A fitted model's guesses (not first-principles results)

Au4CaFe (F-43m) / ML-r²SCAN / shear modulus 28.6 GPa